Crystal  Space group  Case  Theory  Remark  Result
Ba2MgAlN3  P-43m  interstitial H  ML-r2SCAN with HSE06 band edges  further charges may be stable  (1+/0) charge transition level above the VBM 1.99 eV
amorphous Si72Ba28 oxynitride with 6% N  -  -  ML-r2SCAN with HSE06's shift  a learned potential made the glass; this method failed a lab check  predicted optical band gap (Tauc) 5.81 eV
film of V (110) on Sr-terminated orthorhombic perovskite-type SrZrO3 (101)  -  -  ML-r2SCAN+rVV10  this method failed a lab check  ideal work of separation 1.51 J m-2
Fe5 Hf6 Ni1  I4mm, #107  -  ML-r2SCAN meta-GGA  -  ħω_p 3.32 eV
Mn3 Zr7  P6_3mc, #186  -  ML-r2SCAN meta-GGA  -  B0 80 GPa
amorphous Ag9Ti5Se86  -  -  ML-r2SCAN with HSE06's shift  a learned potential made the glass; this method failed a lab check  predicted optical band gap (Tauc) 1.01 eV
amorphous 72.4Ta2O5-27.6PbO (mol%)  -  -  ML-r2SCAN+rVV10  a learned potential made the glass  formation energy per atom (E_form) -2.86 eV/atom
SmNb7O12  P21/c  interstitial H  ML-HSE06 hybrid DFT  further charges may be stable; 4f levels left out  (1+/0) charge transition level above the VBM 1.15 eV
Al5 O20 Rh3 Zn8  P1, #1  -  ML-r2SCAN meta-GGA  -  optical dielectric constant calculated with r2SCAN 4.40
Li3NbO4 (110) (I-43m) with a ZrSe3 (001) (P2_1/m) overlayer  -  -  ML-r2SCAN+rVV10 with HSE06 band edges  -  valence band offset ΔEv (positive if lower in Li3NbO4) 1.29 eV
Sc5 Te6 Zr1  C2/m, #12  -  ML-r2SCAN meta-GGA  -  ħω_p 3.63 eV
Ru7B3 (0001) (P6_3mc)/MoSe2 (0001) (P6_3/mmc) interface  -  -  ML-r2SCAN+rVV10 with HSE06 band edges  this method failed a lab check  Schottky barrier Φn 0.56 eV